Surrogate-model predictions

| formula | functional | remark | work of separation [J/m²] |
|---|---|---|---|
| hexagonal YGa2(11-20) with a D8m W5Si3(100) overlayer | estimated r2SCAN+rVV10 | - | 2.45 |
| orthorhombic Y3Ge4(001) with an orthorhombic VB(001) overlayer | estimated r2SCAN+rVV10 | - | 2.77 |
| Ca(001) in contact with TiSi2(001) (C54 structure) | estimated r2SCAN+rVV10 | this method has passed no lab check, and failed one on pairs that react | 1.72 |
| cubic LaRu2(100) with a rutile-type RuO2(110) overlayer | estimated r2SCAN+rVV10 | - | 3.59 |
| rhombohedral CaUO4(01-12) with a fcc Cu(111) overlayer | estimated r2SCAN+rVV10 | this method failed a lab check: work of separation | 1.15 |
| orthorhombic V6Si5(110) with a cubic MgAu(100) overlayer | estimated r2SCAN+rVV10 | - | 2.47 |
| Fd-3m HfMo2(110) on Fm-3m Ca(100) | estimated r2SCAN+rVV10 | - | 2.12 |
| Pnma ZrPtGe(101) on C2/c BiVO4(11-1) | estimated r2SCAN+rVV10 | this method failed a lab check: work of separation | 1.62 |
| P-3m1 MgCl2(0001) on Fdd2 PtF4(010) | estimated r2SCAN+rVV10 | - | 0.16 |
| trigonal Ag2BaS2(0001) with a rhombohedral Bi2Se3(0001) overlayer | estimated r2SCAN+rVV10 | - | 0.55 |
| cubic CdS(110) with a cubic Laves phase MgCu2(110) overlayer | estimated r2SCAN+rVV10 | this method failed a lab check: work of separation | 1.47 |
| orthorhombic ZrSi(010) with a rhombohedral Ni3S2(10-11) overlayer | estimated r2SCAN+rVV10 | - | 1.87 |
| trigonal Co2AlSi2(11-20) with a cubic YZn(100) overlayer | estimated r2SCAN+rVV10 | - | 2.98 |
| hexagonal Re(10-11) with a cubic Mo3Ge(100) overlayer | estimated r2SCAN+rVV10 | - | 5.27 |
| cubic Mo3Ga(110) with a rhombohedral Ni3Se2(10-11) overlayer | estimated r2SCAN+rVV10 | - | 3.24 |
| antifluorite K2S(111) with a cubic LaPd3(111) overlayer | estimated r2SCAN+rVV10 | this method failed a lab check: work of separation | 0.57 |
| antifluorite Ir2P(100) with a cubic TiC(100) overlayer | estimated r2SCAN+rVV10 | - | 4.15 |
| Al3Sc(111) on MgTiO3(10−14) (ilmenite structure) | estimated r2SCAN+rVV10 | this method failed a lab check: a work of adhesion's change between two substrates | 1.17 |
| tetragonal Zr3GeO8(001) with a tetragonal MoB(001) overlayer | estimated r2SCAN+rVV10 | this method failed a lab check: work of separation | 1.54 |
| P6/mmm TaB2(10-11) on Fm-3m RbI(110) | estimated r2SCAN+rVV10 | this method failed a lab check: work of separation | 0.46 |
| tetragonal KN3(112) with a tetragonal V3B2(201) overlayer | estimated r2SCAN+rVV10 | this method failed a lab check: work of separation | 0.95 |
| rhombohedral YOF(0001) with a m-LaVO4(001) overlayer | estimated r2SCAN+rVV10 | - | 0.84 |
| Pd(001) in contact with TiAl-terminated Ti3AlC(001) (antiperovskite type) | estimated r2SCAN+rVV10 | this method has passed no lab check, and failed one on pairs that react | 4.51 |
| cubic HfW2(100) with a face-centered cubic Rh(100) overlayer | estimated r2SCAN+rVV10 | - | 6.13 |
| orthorhombic Pd3S(110) with a cubic Cu3Au(100) overlayer | estimated r2SCAN+rVV10 | - | 3.01 |
| monoclinic MoO2(010) with a cubic SrMg(100) overlayer | estimated r2SCAN+rVV10 | - | 2.37 |
| Os(0001) on WO2(100) (tugarinovite structure) | estimated r2SCAN+rVV10 | this method has passed no lab check, and failed one on pairs that react | 2.28 |
| monoclinic HfO2(10-1) with a rhombohedral MgCN2(01-12) overlayer | estimated r2SCAN+rVV10 | - | 1.53 |
| half-Heusler ZrCoBi(110) with a cubic TiC(100) overlayer | estimated r2SCAN+rVV10 | this method failed a lab check: work of separation | 1.92 |
| trigonal Ti2O(10-10) with a hexagonal MoN(11-20) overlayer | estimated r2SCAN+rVV10 | - | 5.34 |
| orthorhombic ZrGe2(010) with a cubic TaN(100) overlayer | estimated r2SCAN+rVV10 | - | 2.73 |
| hexagonal TaB2(10-11) with a trigonal SiTe2(01-11) overlayer | estimated r2SCAN+rVV10 | - | 1.2 |